A fitted model's guesses for possibly hypothetical materials (not calculations)

Calculations on a neutral N vacancy in Sc3AuN [Imma] (N-rich) with ML-r2SCAN meta-GGA yield a defect formation enthalpy ΔHf of 4.67 eV.

With ML-r2SCAN+rVV10, we obtain for LiGa7Te4Se16 [C2/m] a G of 16.1 GPa.

With ML-r2SCAN meta-GGA, we obtain for the amorphous ZrO₂/Ba₃Rh interface (remark: a learned potential made the glass; this method failed a lab check) a metal gate effective work function of 3.53 eV.

With ML-r2SCAN meta-GGA, we obtain for glassy 95.3SiO2–4.7La2O3 (mol%) (remark: a learned potential made the glass) a form. energy of -2.99 eV/atom.